Machine-learning estimates, not calculations

zinc-blende GaAs (space group No. 216), (As_Ga + Cl_As) complex by surrogate HSE → pair binding energy for (As_Ga–Cl_As) (q = 0) formed from As_Ga (q = 0) + Cl_As (q = 0) (positive if bound) 1.48 eV
ferroelectric orthorhombic HfO₂, (Si_O + Cuᵢ) complex by ML-predicted HSE → pair binding energy for (Si_O–Cuᵢ) (q = -1) formed from Si_O (q = -2) + Cuᵢ (q = +1) (positive if bound) 1.51 eV
zinc-blende ZnSe (space group No. 216), (Mnᵢ + Mnᵢ) complex by ML-predicted HSE → pair binding energy for (Mnᵢ–Mnᵢ) (q = +1) formed from Mnᵢ (q = 0) + Mnᵢ (q = +1) (positive if bound) 0.81 eV
cubic diamond (C), (N_C + Niᵢ) complex by estimated HSE → pair binding energy for neutral pair from neutral constituents (positive if bound) 2.05 eV
bixbyite In₂O₃, (Mg_In + Se_O) complex by surrogate HSE → pair binding energy for (Mg_In–Se_O) (q = -1) formed from Mg_In (q = -1) + Se_O (q = 0) (positive if bound) 0.24 eV
diamond cubic Si, (Liᵢ + Siᵢ) complex by surrogate HSE → pair binding energy for (Liᵢ–Siᵢ) (q = -1) formed from Liᵢ (q = +1) + Siᵢ (q = -1) + e⁻ (positive if bound) 1.42 eV
wurtzite GaN (space group No. 186), (Vac_N + Niᵢ) complex by surrogate HSE → pair binding energy for (Vac_N–Niᵢ) (q = +1) formed from Vac_N (q = +1) + Niᵢ (q = 0) (positive if bound) 0.97 eV
tetragonal SrTiO3 (space group I4/mcm), Mg on Sr's site next to Zn on Ti's site by estimated HSE → pair binding energy for (Mg_Sr–Zn_Ti) (q = +1) formed from Mg_Sr (q = 0) + Zn_Ti (q = 0) + h⁺ (positive if bound) 0.35 eV
wurtzite ZnO (space group P63mc), Cu on Zn's site next to interstitial K by estimated HSE → pair binding energy for (Cu_Zn–Kᵢ) (q = 0) formed from Cu_Zn (q = 0) + Kᵢ (q = +1) + e⁻ (positive if bound) 0.87 eV
α-quartz SiO₂ (space group No. 154), (Br_O + C_O) complex by estimated HSE → pair binding energy for (Br_O–C_O) (q = -1) formed from Br_O (q = +1) + C_O (q = -2) (positive if bound) 3.86 eV
diamond-cubic Ge (space group No. 227), (Al_Ge + Cuᵢ) complex by estimated HSE → pair binding energy for (Al_Ge–Cuᵢ) (q = 0) formed from Al_Ge (q = -1) + Cuᵢ (q = +1) (positive if bound) 0.42 eV
zinc-blende InP, (Nb_In + Mnᵢ) complex by ML-HSE → pair binding energy for (Nb_In–Mnᵢ) (q = 0) formed from Nb_In (q = 0) + Mnᵢ (q = 0) (positive if bound) 0.57 eV